Output of a DFT surrogate for known or invented materials (not calculations).

La2TiMn13Te16Se4 in I4mm
functional: ML-r2SCANh
cell volume per atom: 27.9 A^3/atom

C10H8ClAgN2Se in P-1
functional: ML-r2SCAN
electronic band gap at the r2SCAN level without SOC: 2.22 eV

Zr3VAg2Rh2 in P6_3/mmc
functional: ML-r2SCAN
reflectance at the local minimum of the reflection spectrum: 50.0 %

Be2Co2TeAsN in P-1
functional: ML-r2SCAN
volume scaling exponent of the magnetic moment: 2.19

Ca2MgB3Al4 in P-4m2
functional: ML-r2SCAN
speed of longitudinal sound waves: 7.97 km/s

MoMnPt6 in Fm-3m
functional: ML-r2SCAN
maximum spin moment within an atomic sphere: 4.20 Bohr magnetons

Mg3TeO4I2 in Cm
functional: ML-r2SCAN shifted to the HSE06 gap with spin–orbit coupling
direct absorption edge (α = 1 μm⁻¹): 3.69 eV

CaCo5Si3 in Cmcm
functional: ML-r2SCAN
volume magnetization μ0M: 0.259 T

Sr2CuBeO6 in I4/m
functional: ML-r2SCAN
stiffness coefficient c12: 85 GPa

RbPaSeO6 in Imma
functional: ML-HSE06
estimated smallest valence-to-conduction band separation at the same k-point: 3.64 eV

Fr3PdCl5 in P4/mbm
functional: ML-r2SCAN+rVV10 shifted to the HSE06 gap
estimated offset of the absorption onset above the band gap: 0.094 eV

Y2Rh3ZnSi4 in P-4m2
functional: ML-r2SCAN
imaginary part of the interband dielectric function at 1.25 eV: 24.6

KSc(CO3)2 in I-42d
functional: ML-r2SCAN+U
stiffness coefficient c13: 40 GPa

Au7P3 in R-3
functional: ML-r2SCAN
imaginary part of the interband dielectric function at 1.5 eV: 28.2

Ni(PH6)H in Imma
functional: ML-r2SCAN shifted to the HSE06 gap
direct absorption edge (α = 1 μm⁻¹): 3.33 eV

AcYCu2O2Se2 in P4mm
functional: ML-r2SCAN
energy harvesting figure of merit in the optimum orientation: 4.11 GPa

Ba7Fe14Co2O31 in P-1, T/K = 300
functional: ML-r2SCAN+U
100 × τ_4ph⁻¹/τ_total⁻¹ for heat-carrying modes: 6.5

RhNiHf6 in C2/m
functional: ML-r2SCAN
reflectance at 633 nm: 58.6 %

KBO2 (potassium metaborate) in R-3c
functional: ML-r2SCAN
incompressibility K: 34 GPa

Mn2Pt7Sn3 in I4/mmm
functional: ML-r2SCAN
magnetic moment: 0.116 μB/atom

HfScPb2 in Amm2
functional: ML-r2SCAN
imaginary part of the interband dielectric function at 1.5 eV: 23.7

SrCdS2 in I4_1/amd
functional: ML-r2SCAN with spin–orbit coupling
r2SCAN band gap with spin-orbit coupling: 1.70 eV

ScIrPdZn in F-43m
functional: ML-r2SCAN
reflectance at 450 nm: 44.0 %

SrInGeH in P3m1, T/K = 300
functional: ML-r2SCAN
cutoff frequency for 50% of the phonon heat transport: 57.8 cm-1

TaN(10-10) [P-6m2] covered by Nb3S4(10-10)
functional: ML-r2SCAN+rVV10
shortest interatomic distance across the interface: 2.17 Å

Cu2CdSiSe2S2 in Fmm2
functional: ML-r2SCAN
longitudinal piezoelectric g constant maximised over direction: 41 mV m/N

Rb8Al6Sb3TeAs5 in Immm
functional: ML-r2SCAN+rVV10
density of states effective mass of holes: 1.63 m₀

Y5AsTe4 in Immm
functional: ML-r2SCAN
DOS at the Fermi level: 0.488 per eV per atom

TiFeGeTa in Pmmm
functional: ML-r2SCAN
stiffness coefficient c11: 231 GPa

Cs2Zn2HgTe2S4 in P-1
functional: ML-r2SCAN+rVV10
density of states effective mass of holes: 2.27 m₀

SrGa2O4 (strontium gallate) in P2_1/c, lithium substitutional on strontium, at the defect's most favorable μ limit
functional: ML-r2SCAN with HSE06 band edges
remark: further charges may be stable
formation energy in the -1 charge state with the Fermi level at the valence band maximum: 3.83 eV

Hg4Co5Al in P4/mmm
functional: ML-r2SCAN
stiffness coefficient c66: 50.1 GPa